Output of a DFT surrogate for possibly hypothetical materials:

NdPt4In intermetallic [F-43m, #216] by ML-DFT (r2SCAN) (remark: 4f levels left out) → predicted band gap Eg 0.00 eV
cesium lithium arsenide (CsLi2As) [Pmmn, #59] by ML-r2SCAN+rVV10 → hole mass 0.59 m_e
zirconium rhodium gold oxide (Zr3Rh5Au10O2) [P-3m1, #164], V_Zr (q = 0) center, Zr-rich limit by ML-DFT (r2SCAN) → formation energy E_f 5.09 eV
strontium samarium copper sulfide (SrSmCuS3) [Pnma, #62] by ML-hybrid DFT (HSE06) → ε_inf 5.77
amorphous Se-La-As-Te (36 at.% La, 10 at.% As and 8 at.% Te, balance Se) by ML-r2SCAN with HSE06's shift (remark: a learned potential made the glass; this method failed a lab check) → predicted Eg (Tauc) 1.98 eV
PdSCN [R3m], N and S on each other's sites, charge: 0 by ML-DFT (r2SCAN) → E_f (close antisite pair) 1.65 eV
Mg5Ga2 on Si(111), with segregated Ir by ML-r2SCAN with HSE06 band edges (remark: this method failed a lab check) → Schottky barrier Φn 0.49 eV
potassium gallium telluride (KGaTe2) [C2/c, #15] by ML-DFT (r2SCAN) → ε_inf 5.81